Machine-learning estimates, not calculations

| Crystal | Method | Remark | Result |
|---|---|---|---|
| BaNiO3(10-10) [P63/mmc] on NdSe2(100) [P21/c] | surrogate r2SCAN+rVV10 | - | work of separation per unit area 0.56 J/m2 |
| tetragonal Ta$_{3}$B$_{2}$(100)/cubic Nb$_{3}$Al$_{2}$C(100) | surrogate r2SCAN+rVV10 | - | work of separation per unit area 4.79 J/m2 |
| P6222 NbGe2(10-10) on Pnnm PtGe2(110) | surrogate r2SCAN+rVV10 | - | work of separation per unit area 2.28 J/m2 |
| cubic ThTe(100)/hexagonal MgTe(11$\bar{2}$0) | surrogate r2SCAN+rVV10 | this method failed a lab check: work of separation | work of separation per unit area 1.72 J/m2 |
| trigonal MgBr$_{2}$(0001)/rhombohedral KErS$_{2}$(0001) | surrogate r2SCAN+rVV10 | - | work of separation per unit area 0.19 J/m2 |
| monoclinic TaS$_{3}$(10$\bar{1}$)/monoclinic Lu$_{2}$Si$_{2}$O$_{7}$(110) | surrogate r2SCAN+rVV10 | this method failed a lab check: work of separation | work of separation per unit area 0.38 J/m2 |
| P4/nmm LaCuOS(102) on Pm-3m KMgF3(100) | surrogate r2SCAN+rVV10 | - | work of separation per unit area 0.92 J/m2 |
| hexagonal NiSb(10$\bar{1}$1)/tetragonal PbTiO$_{3}$(100) | surrogate r2SCAN+rVV10 | this method failed a lab check: work of separation | work of separation per unit area 1.48 J/m2 |
| trigonal Ni$_{2}$In$_{3}$(0001)/orthorhombic Ag$_{5}$SbS$_{4}$(110) | surrogate r2SCAN+rVV10 | this method failed a lab check: work of separation | work of separation per unit area 1.31 J/m2 |
| rhombohedral RbSmS$_{2}$(10$\bar{1}$4)/trigonal Mg$_{3}$Sb$_{2}$(0001) | surrogate r2SCAN+rVV10 | - | work of separation per unit area 0.85 J/m2 |
| Fm-3m Rh(110) on P-3m1 CaCd2P2(10-11) | surrogate r2SCAN+rVV10 | this method failed a lab check: work of separation | work of separation per unit area 2.9 J/m2 |
| P63/mmc BN(0001) on Fm-3m Li2Se(110) | surrogate r2SCAN+rVV10 | - | work of separation per unit area 0.28 J/m2 |
| cubic Bi$_{2}$Ru$_{2}$O$_{7}$(110)/cubic RbI(110) | surrogate r2SCAN+rVV10 | this method failed a lab check: work of separation | work of separation per unit area 0.55 J/m2 |
| hexagonal Nb$_{2}$GaC(10$\bar{1}$0)/monoclinic GdTaO$_{4}$(010) | surrogate r2SCAN+rVV10 | this method failed a lab check: work of separation | work of separation per unit area 0.85 J/m2 |
| cubic SrPd$_{2}$(100)/cubic SrTl(100) | surrogate r2SCAN+rVV10 | - | work of separation per unit area 2.13 J/m2 |
| tetragonal NbIr(101)/orthorhombic LaInO$_{3}$(110) | surrogate r2SCAN+rVV10 | this method failed a lab check: work of separation | work of separation per unit area 2.8 J/m2 |
| tetragonal Hf$_{3}$Ge$_{2}$(100)/tetragonal CaZnF$_{4}$(001) | surrogate r2SCAN+rVV10 | this method failed a lab check: work of separation | work of separation per unit area 1.91 J/m2 |
| hexagonal Nb$_{3}$Se$_{4}$(11$\bar{2}$0)/tetragonal Ba$_{2}$OTe(001) | surrogate r2SCAN+rVV10 | this method failed a lab check: work of separation | work of separation per unit area 0.37 J/m2 |
| Im-3m Na(110) on P-3m1 CaCd2P2(0001) | surrogate r2SCAN+rVV10 | this method failed a lab check: work of separation | work of separation per unit area 0.67 J/m2 |
| tetragonal Hf$_{3}$Si$_{2}$(110)/cubic SrTl(110) | surrogate r2SCAN+rVV10 | - | work of separation per unit area 2.35 J/m2 |
| Fm-3m LaBi(100) on P-421m BaS3(001) | surrogate r2SCAN+rVV10 | this method failed a lab check: work of separation | work of separation per unit area 1.45 J/m2 |
| cubic PdSb$_{2}$(111)/hexagonal Mo$_{2}$GaC(0001) | surrogate r2SCAN+rVV10 | - | work of separation per unit area 3.22 J/m2 |
| Fm-3m Co2FeAl(100) on P4/nmm PrOI(001) | surrogate r2SCAN+rVV10 | this method failed a lab check: work of separation | work of separation per unit area 0.76 J/m2 |
| Rh(001) bonded to scheelite-structured LiYF$_{4}$(112) | surrogate r2SCAN+rVV10 | this method failed a lab check: a work of adhesion's change between two substrates | interface separation energy 0.62 J/m2 |
| I-42m V3S(110) on P4/mbm Nb3B2(110) | surrogate r2SCAN+rVV10 | - | work of separation per unit area 4.18 J/m2 |
| La(111) bonded to aluminium diboride-structured MgB$_{2}$(10$\bar{1}$1) | surrogate r2SCAN+rVV10 | this method has passed no lab check, and failed one on pairs that react | interface separation energy 2.39 J/m2 |
| hexagonal Zr$_{3}$Al$_{3}$C$_{5}$(0001)/cubic HoTl(111) | surrogate r2SCAN+rVV10 | - | work of separation per unit area 2.15 J/m2 |
| cubic SrPd$_{2}$(111)/hexagonal Sm(0001) | surrogate r2SCAN+rVV10 | - | work of separation per unit area 2.1 J/m2 |
| cubic Ag(111)/monoclinic MgGeO$_{3}$(110) | surrogate r2SCAN+rVV10 | this method failed a lab check: work of separation | work of separation per unit area 0.64 J/m2 |
| orthorhombic ScGe(111)/trigonal SrMg$_{2}$As$_{2}$(10$\bar{1}$1) | surrogate r2SCAN+rVV10 | this method failed a lab check: work of separation | work of separation per unit area 0.9 J/m2 |
| TiN(001) bonded to CrB-structured TaB(111) | surrogate r2SCAN+rVV10 | this method has passed no lab check, and failed one on pairs that react | interface separation energy 2.4 J/m2 |
| tetragonal Sr$_{2}$TiO$_{4}$(001)/tetragonal Cu$_{2}$CdSiTe$_{4}$(001) | surrogate r2SCAN+rVV10 | - | work of separation per unit area 0.61 J/m2 |